Estimates, from a fitted model

Columns: ML-estimated thermal expansion coefficient [10⁻⁶/K]; ML-estimated Young's modulus [GPa]
MgSi0.2Ge0.8O3, 7.8, 205
Cs6Be6Zn2O11, 17, 62
Cl2O3, 41, 20.0
HoSbS4, 11, 54
Re0.86W0.14 (space group P63/mmc), 5.9, 442
MgSeO4, 12, 111
Na0.94Ti0.29Ni0.71O2, 13, 163
Si0.68Rh0.32, 9, 138
B3.6Gd0.4GeO4 (space group P-1, No. 2), 7.3, 97
LaO2, 13, 162
BaLiF2.8Se0.002O0.098, 28, 102
Ta2InC, 7.9, 252
Mn0.5Mg0.5O, 11, 209
NdTi4SnO10, 7.9, 159
Na0.98Fe0.6Co0.4O2, 10, 179
KMg2AuO3F2 (space group C2), 17, 89
CeGa, 13, 79
Na4Hf3C2N8, 13, 87
Hf6N, 7.0, 178
Ca4ErAl3O10, 7.6, 154
Sr3Cr2(SiO4)3, 8, 202
Nd0.07Yb0.93VS4, 11, 56
SmPt2In, 12, 114
Rb4Ni7V6O24 (space group Cm, No. 8), 13, 94
H0.01Ta0.99B1.99 (space group P6/mmm, No. 191), 6.8, 548
Nd2GeO5, 7.9, 129
AlHfCu2, 13, 154
KScCO4, 14, 98
Zn13As10, 14, 82
Mn3Ni6SnSe14, 14, 73
Ba7Al4Si4O21, 9, 126
EuCoPBr, 19, 63